Surrogate-model predictions (not calculations).

crystal, method, remark, interfacial work of separation [J/m²]
Cmce Ga(001) on Pnma MoO3(100), ML-r²SCAN+rVV10, this method failed a lab check, 0.84